Surrogate-model predictions

- film of α-Ti₃SiC₂ (0001) on rhombohedral Al₂O₃ (011̄2): estimated r2SCAN+rVV10 (remark: this method failed a lab check: work of separation) work of separation 2.53 J/m²
- film of trigonal Te (101̄0) on tetragonal Cu₂ZnSiTe₄ (001): estimated r2SCAN+rVV10 work of separation 0.41 J/m²
- C2/c Ba2ZnO3(001) on I-42d AgAlTe2(101): estimated r2SCAN+rVV10 work of separation 1.17 J/m²
- film of β-WP₂ (010) on hexagonal BaAgSb (101̄2): estimated r2SCAN+rVV10 (remark: this method failed a lab check: work of separation) work of separation 1.21 J/m²
- film of body-centered tetragonal In (101) on cubic YPd₃ (100): estimated r2SCAN+rVV10 work of separation 3.07 J/m²
- film of orthorhombic Ru₅Si₃ (010) on fcc Ni (100): estimated r2SCAN+rVV10 work of separation 4.3 J/m²
- film of Heusler Co₂MnSn (100) on cubic TmMg (100): estimated r2SCAN+rVV10 work of separation 3.79 J/m²
- Fm-3m Ac(111) on P63/mmc Ti2GaC(0001): estimated r2SCAN+rVV10 work of separation 2.56 J/m²
- film of hexagonal MoC (101̄0) on orthorhombic GeAsSe (001): estimated r2SCAN+rVV10 (remark: this method failed a lab check: work of separation) work of separation 0.69 J/m²
- film of rhombohedral Bi (0001) on cubic TaC (100): estimated r2SCAN+rVV10 work of separation 0.78 J/m²
- Fe (110) on a B-ended aluminium diboride-type MgB₂ (0001) substrate: estimated r2SCAN+rVV10 (remark: this method has passed no lab check, and failed one on pairs that react) work of separation 5.51 J/m²
- film of tetragonal W₂B (101) on orthorhombic Y₃Ge₄ (001): estimated r2SCAN+rVV10 work of separation 3.57 J/m²